scandium vanadate (ScVO4) in Cmcm, No. 63, substitutional nitrogen impurity at the oxygen site
functional: ML-r²SCAN with HSE06 band edges
remark: further charges may be stable
acceptor level (0/-) above E_v: 2.21 eV